ML estimates for possibly hypothetical materials

[ML-HSE06+SOC] interface of InAs0.375P0.5625Sb0.0625 with AlSb on a (110) AlSb substrate (remark: this method failed a lab check): valence band discontinuity ΔE_v (positive if higher in InAs0.375P0.5625Sb0.0625) = -0.19 eV
[ML-HSE06+SOC] interface of Si1−xGex (x = 0.09375) with Si1−xSnx (x = 0.03125) on a (001) Si0.5Ge0.5 substrate (remark: this method failed a lab check): valence band discontinuity ΔE_v (positive if higher in Si0.90625Ge0.09375) = 0.01 eV
[ML-HSE06+SOC] Hg0.6875Zn0.3125Te/Hg0.6875Cd0.3125Te on CdTe(001) (remark: this method failed a lab check): valence band discontinuity ΔE_v (positive if higher in Hg0.6875Zn0.3125Te) = 0.04 eV
[ML-HSE06+SOC] interface of ZnSe1−xTex (x = 0.25) with InxGa1−xAs (x = 0.375) on a (001) InP substrate (remark: this method failed a lab check): valence band discontinuity ΔE_v (positive if higher in ZnSe0.75Te0.25) = -0.52 eV
[ML-HSE06+SOC] interface of Si1−xGex (x = 0.5) with Si1−xGex (x = 0.90625) on a (001) GaAs substrate (remark: this method failed a lab check): valence band discontinuity ΔE_v (positive if higher in Si0.5Ge0.5) = -0.27 eV
[ML-HSE06+SOC] interface of InxGa1−xAs (x = 0.75) with Al0.8125Ga0.1875As0.625Sb0.375 on a (001) GaAs substrate (remark: this method failed a lab check): valence band discontinuity ΔE_v (positive if higher in In0.75Ga0.25As) = 0.05 eV
[ML-HSE06+SOC] interface of InAs0.5625P0.3125Sb0.125 with AlxGa1−xSb (x = 0.75) on a (001) InAs substrate (remark: this method failed a lab check): valence band discontinuity ΔE_v (positive if higher in InAs0.5625P0.3125Sb0.125) = -0.27 eV
[ML-HSE06+SOC] interface of InxGa1−xP (x = 0.5) with In0.1875Al0.3125Ga0.5P on a (110) Ge substrate (remark: this method failed a lab check): valence band discontinuity ΔE_v (positive if higher in In0.5Ga0.5P) = 0.10 eV